Rough figures, taken from calculations and perturbed at random

Within approximate hybrid DFT (HSE06), a La atom occupying a Hf lattice site complexed with F at an interstitial site in m-HfO₂ (remark: the host may rearrange around La_Hf–F_i(0)) is found to have a trap level Et − Ev (0/−2) of 1.86 eV.

A S atom occupying a C lattice site complexed with interstitial C in 4H-CSi was studied in approximate hybrid DFT (HSE06) (remark: S_C–C_i(0) has rearranged away from the named sites; S_C–C_i(-1) has rearranged away from the named sites), where its trap level Et − Ev (0/−1) equals 2.87 eV.